crystal & space group & functional & predicted onset energy in excess of the band gap Eg [eV] \\
\hline
Sr3BiN & Pm-3m & ML-r2SCAN shifted to the HSE06 gap + SOC & 0.066 \\
TlIn4Br5 & Immm & ML-r2SCAN+rVV10 shifted to the HSE06 gap & 0.044 \\